Surrogate-model predictions

At the estimated r²SCAN+rVV10 level, body-centered tetragonal In(110) with a η′-Cu6Sn5(100) overlayer shows a work of separation of 1.3 J/m².
According to estimated r²SCAN+rVV10, the interface between Ru(0001) and SrO-terminated SrTiO3(001) (remark: this method failed a lab check: a work of adhesion's change between two substrates) has a work of separation of 0.9 J/m².
At the estimated r²SCAN+rVV10 level, cubic SrF2(111) with a hexagonal Cd(0001) overlayer (remark: this method failed a lab check: work of separation) shows a work of separation of 0.3 J/m².
At the estimated r²SCAN+rVV10 level, Pm-3m TmIn3(100) on Pm-3m MgPd(110) shows a work of separation of 2.1 J/m².
At the estimated r²SCAN+rVV10 level, cubic BP(110) with a cubic TbNiSb(110) overlayer shows a work of separation of 2.1 J/m².
At the estimated r²SCAN+rVV10 level, cubic BP(110) with a tetragonal Ca4As2O(101) overlayer shows a work of separation of 1 J/m².
At the estimated r²SCAN+rVV10 level, tetragonal Hf3Ge2(100) with a hexagonal Hf5Ge3(10-10) overlayer shows a work of separation of 3.5 J/m².
At the estimated r²SCAN+rVV10 level, cubic K2PtCl6(100) with a monoclinic ScNbO4(11-1) overlayer shows a work of separation of 0.4 J/m².
According to estimated r²SCAN+rVV10, rock-salt TbN(100) with a fcc Pt(111) overlayer (remark: this method failed a lab check: work of separation) has a work of separation of 2.7 J/m².
At the estimated r²SCAN+rVV10 level, the interface between Cu(111) and BaO(001) (remark: this method failed a lab check: a work of adhesion's change between two substrates) shows a work of separation of 0.8 J/m².
At the estimated r²SCAN+rVV10 level, the interface between Ce(111) and Ta2Si(112) (remark: this method has passed no lab check, and failed one on pairs that react) shows a work of separation of 3.3 J/m².
According to estimated r²SCAN+rVV10, Pbcn Mo2C(111) on Fm-3m Pb(100) has a work of separation of 2.2 J/m².